Properties predicted by machine learning for possibly hypothetical materials

We ran ML-DFT-r2SCAN on Y4MgC2 [Cmcm] and found that its resistivity–mean free path product along the worst axis is 88 ×10⁻¹⁶ Ω m².
We ran ML-DFT-r2SCAN on Y3GaVSe8 [R3m] (at 300 K) and found that its specific-heat-weighted anharmonic phonon linewidth in percent of frequency is 2.4.
When La16Te9Se3O4 [Cmmm] is calculated with ML-r²SCAN+rVV10, the plasmonic figure of merit −ε′/ε″ at 633 nm is 0.1.
When SbXeF7 [P2_1/c] is calculated with ML-r²SCAN+rVV10 shifted to the HSE06 gap, the lowest photon energy with direct absorption coefficient α_dir ≥ 10 μm⁻¹ is 5.9 eV.
We ran ML-DFT-r2SCAN on BaSrCa2Ge2 [P-1] and found that its universal anisotropic index is 0.6.
When BaLu2PdO5 [P4/mbm] (at 300 K) is calculated with ML-DFT-r2SCAN, the heat capacity at constant volume (C_v) is 2.6 MJ/(m³ K).
When the Bi2GeTe4(0001)/BaO(100) interface is calculated with ML-r²SCAN+rVV10, the interface dipole is 1.2 eV.
We ran ML-DFT-r2SCAN on ZnNbN2 [P-3m1] and found that its hyperbolic spectral bandwidth Δ(ħω) is 0.36 eV.
We ran ML-DFT-HSE06 on LiEuMo2O8 [P2/c] and found that its estimated minimum direct energy gap is 3.3 eV.
We ran ML-DFT-r2SCAN on V2RhPt5 [Pbam] and found that its lowest plasmon energy is 20 eV.
When AsSnSe3 [P2_1/m] is calculated with ML-r²SCAN+rVV10, the cohesive energy with SOC is 3.0 eV atom⁻¹.
We ran ML-DFT-r2SCAN on BaLaRh5Sb2 [Cm] and found that its ε_2^inter(2 eV) is 19.
We ran ML-DFT-r2SCAN on Li10B14O25Cl2 [F23] and found that its vibrational Helmholtz energy A_vib at 200 K is 108 meV per atom.
We ran ML-DFT-r2SCAN on MgCu4ZnFe2 [R-3m] and found that its ε_2^inter(1.5 eV) is 17.
We ran ML-r²SCAN with HSE06 band edges on an Os substitutional on Th in ThOSe [P4/nmm] (remark: further charges may be stable) and found that its E_c − ε(0/−) is 1.0 eV.
We ran ML-DFT-r2SCAN on Zn3GaRhO6 [R-3c] and found that its vibrational Helmholtz energy A_vib at 100 K is 63 meV per atom.